Estimated by a model fitted to DFT

[estimated HSE06] bulk 2H-WS2, one Sc atom in place of a host W atom in the first coordination shell of the Ni_W substitutional defect (remark: shallow levels aren't counted): ε(-1/-2) measured down from the conduction band edge = 0.88 eV
[estimated HSE06] monoclinic ZrO2, nearest-neighbour pair of Cr at an interstitial site and C on the O sublattice (remark: shallow levels aren't counted): transition level below conduction band (0/-1) = 1.59 eV
[estimated HSE06] rutile TiO2 in P42/mnm, Sn substituting for Ti next to a single B atom replacing Ti (remark: shallow levels aren't counted): E_C − ε(+1/0) = 2.94 eV
[estimated HSE06] sphalerite (ZnS), interstitial Cr next to interstitial Ni (remark: shallow levels aren't counted): energy of the +4/+3 transition below the conduction band bottom = 3.34 eV
[ML-HSE06] ferroelectric orthorhombic HfO2, N_O substitutional defect and the Sc-on-Hf substitution on neighbouring sites (remark: shallow levels aren't counted): transition level below conduction band (-1/-2) = 3.84 eV
[ML-HSE06] diamond cubic Si in Fd-3m, Al substituting for Si beside Ag at a Si site (remark: shallow levels aren't counted): charge transition level (+1/0) below the conduction band minimum = 1.03 eV
[surrogate HSE06] wurtzite AlN in P63mc, Si on Al's site next to Sn on Al's site (remark: shallow levels aren't counted): transition level below conduction band (0/-2) = 0.18 eV
[ML-HSE06] CuAu-I ordered InGaAs2 in P-4m2, complex of a Sb_Ga substitution and Si substituting for In, an ordered alloy (remark: shallow levels aren't counted): +3/+1 level below the conduction band minimum = 0.09 eV